compound  functional  remark  n-SBH [eV]
face-centered cubic Ag(111)/tetragonal Pr2O2Te(102)  ML-r²SCAN+rVV10 with HSE06 band edges  this method failed a lab check; 4f levels left out  1.4
P-6m2 NbN(10-11) on Pnma CuSbS2(001)  ML-r²SCAN+rVV10 with HSE06 band edges  this method failed a lab check  0.7
bcc Na(100)/orthorhombic SrSnO3(010)  ML-r²SCAN+rVV10 with HSE06 band edges  this method failed a lab check  -0.2
cubic Laves phase YNi2(110)/orthorhombic Zn2SnO4(010) [spinel (110)]  ML-r²SCAN+rVV10 with HSE06 band edges  this method failed a lab check  -0.1
B27-TiB(001)/tetragonal PrOBr(001)  ML-r²SCAN+rVV10 with HSE06 band edges  this method failed a lab check; 4f levels left out  1.0
tetragonal W5Si3(100)/cubic NaBr(100)  ML-r²SCAN+rVV10 with HSE06 band edges  this method failed a lab check  1.8
cubic Ca(100)/cubic Li2S(111)  ML-r²SCAN+rVV10 with HSE06 band edges  this method failed a lab check  0.7
tetragonal WSi2(001)/cubic RbH(100)  ML-r²SCAN+rVV10 with HSE06 band edges  this method failed a lab check  1.9
tetragonal YSi2(001)/cubic Ag2O(100)  ML-r²SCAN+rVV10 with HSE06 band edges  this method failed a lab check  0.0
face-centered cubic Ag(111)/cubic RbCl(110), lattice match 4  ML-r²SCAN+rVV10 with HSE06 band edges  this method failed a lab check  2.5
Fm-3m Al(111) on Pm-3m PbTiO3(100)  ML-r²SCAN+rVV10 with HSE06 band edges  this method failed a lab check  0.2
hexagonal YGa2(10-11)/rock-salt MgO(100), lattice match 2  ML-r²SCAN+rVV10 with HSE06 band edges  this method failed a lab check  3.1
fcc Cu(110)/rhombohedral B6P(01-12)  ML-r²SCAN+rVV10 with HSE06 band edges  this method failed a lab check  1.4
Fd-3m YNi2(111) on F-43m BAs(100), fit 2  ML-r²SCAN+rVV10 with HSE06 band edges  this method failed a lab check  1.2
cubic RuAl(110)/trirutile ZnSb2O6(100)  ML-r²SCAN+rVV10 with HSE06 band edges  this method failed a lab check  -0.4
hexagonal Ho(0001)/orthorhombic ScAlN2(110) [wurtzite (10-10)]  ML-r²SCAN+rVV10 with HSE06 band edges  this method failed a lab check; 4f levels left out  1.4
CrB-type NiB(111)/cubic CaO(100)  ML-r²SCAN+rVV10 with HSE06 band edges  this method failed a lab check  2.5
P4/mmm MnPt(110) on P63/mmc TlInS2(10-10)  ML-r²SCAN+rVV10 with HSE06 band edges  this method failed a lab check  0.1
hexagonal FeSn(0001)/rhombohedral NaErS2(0001)  ML-r²SCAN+rVV10 with HSE06 band edges  this method failed a lab check; 4f levels left out  2.6
C49 ZrSi2(010)/trigonal TiS2(0001)  ML-r²SCAN+rVV10 with HSE06 band edges  this method failed a lab check  0.2
MAX-phase Ti2AlN(0001)/chalcopyrite AgInTe2(110)  ML-r²SCAN+rVV10 with HSE06 band edges  this method failed a lab check  -0.1
orthorhombic Hf3AlN(001)/rhombohedral B6P(0001)  ML-r²SCAN+rVV10 with HSE06 band edges  this method failed a lab check  1.0
I41md NbP(001) on Ia-3 Y2O3(110)  ML-r²SCAN+rVV10 with HSE06 band edges  this method failed a lab check  1.4
orthorhombic YSi(010)/rock-salt LiF(100)  ML-r²SCAN+rVV10 with HSE06 band edges  this method failed a lab check  3.8
tetragonal Sr2Nb5O9(001)/monoclinic Y2GeO5(20-1)  ML-r²SCAN+rVV10 with HSE06 band edges  this method failed a lab check  1.3
cubic ScPt(110)/tetragonal CuInSe2(101)  ML-r²SCAN+rVV10 with HSE06 band edges  this method failed a lab check  -0.1
P-6m2 NbN(10-11) on F-43m SiC(100), fit 4  ML-r²SCAN+rVV10 with HSE06 band edges  this method failed a lab check  0.5
Fm-3m Cu(100) on I4/mmm Bi2O2Se(101), fit 2  ML-r²SCAN+rVV10 with HSE06 band edges  this method failed a lab check  -0.5
I4/mmm TiGa3(001) on F-43m InP(100)  ML-r²SCAN+rVV10 with HSE06 band edges  this method failed a lab check  0.6
trigonal SiTe2(10-10)/monoclinic InGa3N4(010) [wurtzite (11-20)]  ML-r²SCAN+rVV10 with HSE06 band edges  this method failed a lab check  0.6
tetragonal TiGa3(001)/tetragonal AlInAs2(001) [zincblende (100)]  ML-r²SCAN+rVV10 with HSE06 band edges  this method failed a lab check  0.7
rhombohedral SrSn2As2(0001)/tetragonal Cu2HgSiTe4(001)  ML-r²SCAN+rVV10 with HSE06 band edges  this method failed a lab check  0.1